Compound	Space group	Method	Electron density-of-states effective mass [m_e]
C21H12OTe2	P2/c	ML-r2SCAN+rVV10	3.9